According to ML-DFT-r2SCAN, CaHfC4 (P6/mmm) has an absorption cross section per unit volume of a small sphere in water from 400 to 700 nm of 43.3 μm²/μm³.

According to ML-DFT-r2SCAN, thulium orthotantalate (C2/c) (calculated at 300 K) has a wave-like tunneling share of κ_L in percent of 6.7.

According to ML-DFT-r2SCAN, Li4UO5 (I4/m) (calculated at 300 K) has a median group velocity of heat-carrying phonons of 3.31 km/s.

At the ML-r2SCAN+U level, CaPoNpO6 (P-31c) shows a highest LO phonon frequency at Γ of 662 1/cm.

According to ML-DFT-HSE06, WTi2O6 (C2/m) has an estimated smallest direct band-gap energy E_g,dir of 0.84 eV.

At the ML-DFT-r2SCAN level, Mg4Zn3P3Rh4 (Immm) shows a single-crystal elastic constant C12 of 94 GPa.

According to ML-DFT-r2SCAN, V2Pd4Cu3 (C2/m) has a minimum unscreened plasma energy over polarizations of 2.12 eV.

At the ML-HSE06 + SOC level, the Si1−xGex (x = 0.25)–Si1−xGex (x = 0.03125) heterointerface (substrate: Ge(001)) shows an estimated band gap E_g of Si0.75Ge0.25 of 0.534 eV.